# Surrogate-model predictions for materials that may not exist

crystal  theory  remark  φ$_{Bp}$ [eV]
Ir$_2$P(100) [Fm-3m] contact on Cs$_2$HgO$_2$(001) [I4/mmm]  ML-r²SCAN+rVV10 with HSE06 band edges  this method failed a lab check  0.8
Ru(0001) [P6$_3$/mmc] contact on RuAl$_2$(111) [Fddd]  ML-r²SCAN+rVV10 with HSE06 band edges  this method failed a lab check  -0.3
Cu$_3$Au(111) [Pm-3m] contact on ZnGeP$_2$(110) [I-42d]  ML-r²SCAN+rVV10 with HSE06 band edges  this method failed a lab check  0.8
I-4 Ni3P(100) on Fm-3m PbS(100)  ML-r²SCAN+rVV10 with HSE06 band edges  this method failed a lab check  0.5
Mo$_3$Al$_2$C(110) [P4$_1$32] contact on InSe(0001) [P-6m2]  ML-r²SCAN+rVV10 with HSE06 band edges  this method failed a lab check  0.7
FeCo(110) [Pm-3m] contact on TlSbTe$_2$(0001) [R-3m]  ML-r²SCAN+rVV10 with HSE06 band edges  this method failed a lab check  0.3
TaTe$_4$(100) [P4/mcc] contact on Sr$_4$As$_2$O(101) [I4/mmm]  ML-r²SCAN+rVV10 with HSE06 band edges  this method failed a lab check  0.3
WTe$_2$(001) [Pmn2$_1$] contact on Ga$_2$O$_3$(0001) [R-3c]  ML-r²SCAN+rVV10 with HSE06 band edges  this method failed a lab check  2.5